Y2HfBeGe5 (P-6m2), (11-20) surface by ML-r2SCAN => specific surface energy 1.02 J/m^2
Ba2CuMoO6 (I4/mmm), (112) surface by ML-r2SCAN => specific surface energy 0.80 J/m^2
Cu2GeTe2O (Imm2), (1 1 2) face by ML-r2SCAN => specific surface energy 0.24 J/m^2
SrCd7O8 (P-6m2), (10-10) face by ML-r2SCAN => specific surface energy 0.79 J/m^2
ScSbN (Pmma), (1 0 0) face by ML-r2SCAN+rVV10 => specific surface energy 0.62 J/m^2
Sc10Al2Si13Rh3 (Pm), (1 0 1) face by ML-r2SCAN => specific surface energy 1.40 J/m^2
HfZr4Zn (P4/mmm), (1 1 1) face by ML-r2SCAN => specific surface energy 1.79 J/m^2
Tb2GaTeP (P21/m), (1 0 0) face by ML-r2SCAN+rVV10 => specific surface energy 0.77 J/m^2